Estimates for ideal, clean interfaces

[ML-r²SCAN+rVV10] CuPd(110)/Mo5Si3(101) stack (remark: this method has passed no lab check, and failed one on pairs that react): work of separation = 3.76 J m-2
[ML-r²SCAN+rVV10] Ni3P(110) on an InGaSb2(001) [zincblende (100)] substrate (remark: this method failed a lab check: work of separation): work of separation = 1.55 J m-2
[ML-r²SCAN+rVV10] Fm-3m DyH2(111) on P312 SrGeTeO6(0001) (remark: this method failed a lab check: work of separation): work of separation = 0.92 J m-2
[ML-r²SCAN+rVV10] Nb6C5(110) on a CuAl2(110) substrate: work of separation = 3.1 J m-2
[ML-r²SCAN+rVV10] MnIr(112) on a Mg2Si(111) substrate (remark: this method failed a lab check: work of separation): work of separation = 2.74 J m-2
[ML-r²SCAN+rVV10] InBi(001) on a Pd3P2S8(0001) substrate (remark: this method failed a lab check: work of separation): work of separation = 0.16 J m-2
[ML-r²SCAN+rVV10] Cd(0001) on B-ended MoB2(0001) (rhombohedral MoB2 structure) (remark: this method has passed no lab check, and failed one on pairs that react): work of separation = 1.44 J m-2
[ML-r²SCAN+rVV10] YSe(100) on a MoSi2(001) substrate: work of separation = 1.88 J m-2
[ML-r²SCAN+rVV10] LuS(100) on an Ag(100) substrate: work of separation = 1.48 J m-2
[ML-r²SCAN+rVV10] Cmcm InVO4(011) on I-42d CdGeAs2(100): work of separation = 1.05 J m-2
[ML-r²SCAN+rVV10] W2B(001) on an Yb(100) substrate: work of separation = 2.94 J m-2
[ML-r²SCAN+rVV10] ZrRu(100) on a Nb(110) substrate: work of separation = 5.1 J m-2
[ML-r²SCAN+rVV10] V3Sb(110) on a ZnTe(110) substrate (remark: this method failed a lab check: work of separation): work of separation = 2.75 J m-2
[ML-r²SCAN+rVV10] TmAu(111) on a Pb(100) substrate: work of separation = 1.78 J m-2
[ML-r²SCAN+rVV10] Ti5Si4(100) on a BaNiF6(11-20) substrate (remark: this method failed a lab check: work of separation): work of separation = 4.2 J m-2
[ML-r²SCAN+rVV10] LiCoO2(10-14) on a NaLuS2(0001) substrate: work of separation = 0.46 J m-2
[ML-r²SCAN+rVV10] InGaAs2(100) [zincblende (110)] on a NaCl(100) substrate: work of separation = 0.3 J m-2
[ML-r²SCAN+rVV10] Cr3Si(100) on a PdHg(101) substrate: work of separation = 2.77 J m-2
[ML-r²SCAN+rVV10] Fd-3m Ti2C(100) on P-4m2 CdZnTe2(100) [zincblende (110)] (remark: this method failed a lab check: work of separation): work of separation = 1.37 J m-2
[ML-r²SCAN+rVV10] Fm-3m LuS(100) on P63/mmc Cd(10-11): work of separation = 1.22 J m-2
[ML-r²SCAN+rVV10] Pm-3m SrHg(110) on Fd-3m MgAl2O4(110) (remark: this method failed a lab check: work of separation): work of separation = 1.17 J m-2
[ML-r²SCAN+rVV10] ErMg(100) on an In(101) substrate: work of separation = 2.31 J m-2
[ML-r²SCAN+rVV10] δ-NbN(100) on a SrCuAs(10-10) substrate (remark: this method failed a lab check: work of separation): work of separation = 1.22 J m-2
[ML-r²SCAN+rVV10] NbRu(101) on a TbTe(100) substrate: work of separation = 2.11 J m-2
[ML-r²SCAN+rVV10] Fm-3m LiBr(100) on P21/c ZnAs2(100): work of separation = 0.31 J m-2
[ML-r²SCAN+rVV10] RuO2(100) on a Hf(0001) substrate: work of separation = 6.52 J m-2
[ML-r²SCAN+rVV10] YGe(001) on a Cu3Al(021) substrate: work of separation = 2.12 J m-2
[ML-r²SCAN+rVV10] TiAl3(112) on a BaF2(111) substrate (remark: this method failed a lab check: work of separation): work of separation = 0.69 J m-2
[ML-r²SCAN+rVV10] TbMg(100) on a Ta3N5(110) substrate (remark: this method failed a lab check: work of separation): work of separation = 3.12 J m-2
[ML-r²SCAN+rVV10] Ni2In3(10-10) on a Mo3B2(110) substrate: work of separation = 3.67 J m-2
[ML-r²SCAN+rVV10] NiB(010) on a LaMg(110) substrate: work of separation = 2.65 J m-2
[ML-r²SCAN+rVV10] Fm-3m PtIn2(110) on Fm-3m LaSb(100): work of separation = 1.28 J m-2